Values estimated by a neural network for known or invented materials (not simulated directly).

Calculations on the (112) surface of FrReO4 (I41/a) (from the bulk band edges) with ML-HSE06 hybrid DFT yield an ionization energy of 8.66 eV.

Calculations on the (110) surface of Mg11ZnGaAu3 (Amm2) with ML-r2SCAN meta-GGA yield a WF of 3.75 eV.

Calculations on the CoSbS3(10-14) surface (R-3) (from the bulk band edges) with ML-r2SCAN meta-GGA yield an ionization energy of 5.39 eV.

With ML-r2SCAN meta-GGA, we obtain for FeBa on top of a-ZrO2 (remark: a learned potential made the glass; this method failed a lab check) an effective work function (EWF) of 3.56 eV.